Compound	Theory	Remark	Ideal work of separation (W_sep) [J/m2]
Ca(111) on Al2O3(01−12) (corundum structure)	ML-r2SCAN+rVV10	this method failed a lab check	1.5
Pt₃Sn(111)/TiSi(001)	ML-r2SCAN+rVV10	this method failed a lab check	3.4
Pd(111)/Ta-ended tungsten carbide-structured TaN(10−12)	ML-r2SCAN+rVV10	this method failed a lab check	4.9
Bi(0001)/Si-ended Ti₃SiC₂(0001)	ML-r2SCAN+rVV10	this method failed a lab check	0.8
Ag(111)/Si-ended W₅Si₃(110)	ML-r2SCAN+rVV10	this method failed a lab check	2.0
Nb(110)/ThO₂(110)	ML-r2SCAN+rVV10	this method failed a lab check	1.5
CuPd(110) on TaB(111) (CrB structure)	ML-r2SCAN+rVV10	this method failed a lab check	4.1
TiN(001)/B-ended MoB₂(0001)	ML-r2SCAN+rVV10	this method failed a lab check	2.2
Pt₃Sn(111)/YOF(0001)	ML-r2SCAN+rVV10	this method failed a lab check	0.5
Fe(110) on NaTaO3(120) (orthorhombic perovskite structure)	ML-r2SCAN+rVV10	this method failed a lab check	1.4
Pd(111)/NbN(001)	ML-r2SCAN+rVV10	this method failed a lab check	3.1
Y(0001)/TiB(210)	ML-r2SCAN+rVV10	this method failed a lab check	3.1
Pd(111) on C(0001) (graphite structure)	ML-r2SCAN+rVV10	this method failed a lab check	0.6
Cu(001)/ZnTiO₃(10−14)	ML-r2SCAN+rVV10	this method failed a lab check	1.2
Sr(111)/TaSi₂(11−21)	ML-r2SCAN+rVV10	this method failed a lab check	1.9
Ga(010)/Pb-ended PbTiO₃(100)	ML-r2SCAN+rVV10	this method failed a lab check	0.6
Ni(001)/TiSi-ended Ti₅Si₃(0001)	ML-r2SCAN+rVV10	this method failed a lab check	4.6
W(110)/RuB₂(110)	ML-r2SCAN+rVV10	this method failed a lab check	5.1
Co(0001)/BeAl₂O₄(100)	ML-r2SCAN+rVV10	this method failed a lab check	1.7
Zn(0001)/WB(110)	ML-r2SCAN+rVV10	this method failed a lab check	2.0
NiAl(110) on Li3PO4(110) (lithiophosphate structure)	ML-r2SCAN+rVV10	this method failed a lab check	0.5
Pb(001) on TaC(110) (rock salt structure)	ML-r2SCAN+rVV10	this method failed a lab check	2.0
Ca(001)/Y₂SiO₅(−111)	ML-r2SCAN+rVV10	this method failed a lab check	1.1
Cd(0001)/LiGaO₂(010)	ML-r2SCAN+rVV10	this method failed a lab check	0.8